Surrogate-model predictions

When P42/mnm MgF2(110) on I-42d CuInTe2(001) is calculated with estimated r²SCAN+rVV10, the work of separation W_sep is 0.4 J/m^2.